a-(SiO$_2$)$_{0.789}$(SnO$_2$)$_{0.158}$(Ga$_2$O$_3$)$_{0.053}$ / ML-r2SCAN+rVV10 (remark: a learned potential made the glass) / Young's modulus E 67 GPa
Co$_{61}$Fe$_{27}$Ni$_{12}$ metallic glass (at.%) / ML-r2SCAN (remark: a learned potential made the glass; the modulus is about 15% above a fully relaxed glass's) / Young's modulus E 156 GPa
amorphous Ge31Se61Te8 / ML-r2SCAN+rVV10 (remark: a learned potential made the glass) / Young's modulus E 15.5 GPa
amorphous La40Hf30Zr24Y6 oxide / ML-r2SCAN+rVV10 (remark: a learned potential made the glass) / Young's modulus E 109 GPa